Fe at the Be position (Fe_Be) in Be2TeSe (space group I-42d) (at the allowed chemical potentials that minimize its formation energy) was studied in ML-r2SCAN with HSE06 band edges (remark: further charges may be stable), where its formation energy with Fermi level at valence band top (charge +1) equals 0.09 eV.
Within ML-DFT (r2SCAN), La8Zn21Rh3 (space group Pnma) is found to have an elastic constant (C12) of 53 GPa.
Mo3OsAl2 (space group Pc) was studied in ML-DFT (r2SCAN), where its net moment equals 0.000 μB per atom.
Within ML-r2SCAN+rVV10, KCdCl3 (space group Pm-3m) is found to have a vibrational free energy (1000 K) of -507 meV/atom.